Estimated by a model fitted to DFT

At the ML-predicted r²SCAN+rVV10 level, La (0001) [P6<sub>3</sub>/mmc] grown on Sb (01-15) [R-3m] shows a work per unit area to separate the interface into two free surfaces of 2.08 J/m^2. At the ML-predicted r²SCAN+rVV10 level, Cu3Au(111) on Ga2O3(0001) (corundum structure) (remark: this method failed a lab check: a work of adhesion's change between two substrates) shows a reversible work per unit area to separate the interface into two free surfaces of 1.44 J/m^2. According to ML-predicted r²SCAN+rVV10, P63/mmc Mo2GaC(0001) on Pmmn Cu3Al(001) has a work per unit area to separate the interface into two free surfaces of 4.36 J/m^2. According to ML-predicted r²SCAN+rVV10, I4/mmm NbPd3(112) on P-3m1 Tm2O2S(01-11) (remark: this method failed a lab check: work of separation) has a work per unit area to separate the interface into two free surfaces of 1.89 J/m^2.